Estimates, from a fitted model

For each compound: ML-estimated band gap [eV]; ML-estimated incompressibility [GPa]; ML-estimated linear thermal expansion coefficient [10⁻⁶/K]; ML-estimated coefficient of thermal conductivity [W/(m K)]; ML-estimated Debye temperature [kelvins]
RbTe2SbPbS: 0.86 21.8 24.4 0.389 140
Ba4MoN4Cl2: 2.49 43.1 16.3 1.50 210
P0.02Si0.98: 1.15 93 3.0 46.8 600
LaErTeO6: 4.37 130 6.7 3.31 390
iridium rhodium tin selenide (Ir1.8Rh0.2Sn3Se3): 0.48 108 8.4 6.0 260
Ba2Fe3Ge3O11: 2.42 86 9.9 2.06 360
Sm2MnNi0.8Co0.2O6: 1.48 175 10.2 2.54 430
LiGaS2O6: 5.76 38.6 18.6 2.69 380
silver indium tin oxide (AgIn0.89Sn0.11O2): 2.98 128 7.8 3.39 290
LiSm3(BrO2)2: 5.03 64 17.4 2.21 290
KTaSe2O7: 4.52 29.4 20.0 1.66 280
Bi2Se1.92S1.08: 0.40 43.9 15.0 1.08 190
silver iridium sulfide (AgIrS2): 1.20 94 6.2 4.03 200
barium manganese ruthenium oxide (Ba2MnRuO6): 0.75 126 11.6 2.27 380
MnCO2: 4.29 74 12.0 4.37 420
SnSiS3: 2.56 20.5 14.6 1.71 230
lutetium europium telluride (Lu2EuTe4): 1.18 42.5 11.8 0.98 170
potassium iridium cadmium telluride (K2Ir0.09Cd2.91Te4): 2.03 20.2 20.4 0.61 140
cadmium magnesium telluride (Cd0.9Mg0.1Te): 1.71 41.0 5.2 2.11 160
indium thallium sulfide (In5TlS8): 2.01 47.5 13.3 1.04 220
Zr0.986As0.014S1.5Se0.5 (space group P-3m1): 1.54 37.5 13.2 5.7 260
K2Ca0.15Zn0.85H4: 4.61 18.0 30.5 1.65 310
Ta0.6Nb0.4O2Cl: 3.07 42.2 11.0 2.62 270
Sn3.6Si0.4P2.65: 0.77 49.2 13.4 7.2 250